compound & space group & system & theory & remark & result \\
\hline
I-42d CdGeAs2(101) on P-3m1 Ge2Sb2Te5(0001) & - & - & ML-r²SCAN+rVV10 & this method failed a lab check & work of separation 0.31 J/m² \\
W$_5$CaNa$_2$Ba$_2$O$_{19}$ & Pc & (100) facet, from the bulk band edges & ML-r2SCAN meta-GGA & - & ionization potential 6.58 eV \\
Ga$_2$ZnGeN$_4$ & I$\bar{4}$2m & Fe-for-Zn substitution (FeZn) & ML-DD-RSH-CAM & further charges may be stable & transition level above valence band (0/-1) 3.98 eV \\
Cu$_{14}$BaO$_8$ & P3$_1$21 & (10$\bar{1}$1) facet & ML-r2SCAN meta-GGA & - & ionization potential 4.60 eV \\
(NiO)$_2$Sr$_4$·3H$_2$O & C2/c & - & ML-r²SCAN+U+rVV10 and HSE06 & - & electronic permittivity 3.61 \\
Ga$_2$SrAs$_2$ & R$\bar{3}$m & - & ML-r2SCAN meta-GGA & - & predicted band gap 0.00 eV \\
Si(100)–Ta$_2$Ni interface & - & - & ML-r²SCAN with HSE06 band edges & this method failed a lab check & electron barrier 0.47 eV \\
a-Fe$_{35}$Nb$_{30}$Cr$_{11}$N$_{24}$ (at.%) & - & - & ML-r2SCAN meta-GGA & a learned potential made the glass; the modulus is about 15% above a fully relaxed glass's & Young's modulus 158 GPa \\